Values estimated by a neural network for materials that may not exist (not simulated directly):

Ba5AmMn3RuO18 in Cm; ML-r2SCAN+U shifted to the HSE06 gap; onset of direct absorption at 1 per μm: 2.0 eV
Ba3 Ca1 Ir1 O6 in R-3c; ML-r2SCAN; elastic constant (C33): 213 GPa
C1 Pb1 Y3 in Cmmm; ML-r2SCAN; Debye temperature: 319 K
Ba3 Cr1 O8 Ti1 in R3m; ML-r2SCAN; vibrational free energy (50 K): 60 meV/atom